Estimates, from a fitted model

Columns: ML-estimated band gap E_g [electron-volts]; ML-estimated thermal conductivity [W/(cm K)]; ML-estimated formation enthalpy [eV atom⁻¹]; ML-estimated melting point [K]
Na2.7K0.3ZnB5O10: 3.3, 0.0256, -2.48, 1087
K₂NaTaF₆: 2.3, 0.0145, -3.12, 1107
Cd₀.₂Ga₀.₉Sb₀.₈Te₀.₁: 0.69, 0.0410, -0.22, 911
Li0.32Cu1.68ZnSnS4: 1.5, 0.0272, -0.66, 1209
BiOCl0.23I0.77: 1.8, 0.0090, -1.06, 924
Cs₀.₉₉Rb₀.₀₁ZnSb: 1.1, 0.0169, -0.45, 1030
HgAs: 0.55, 0.0138, 0.02, 638
Ba3FeSe4Cl: 1.3, 0.0085, -1.88, 1399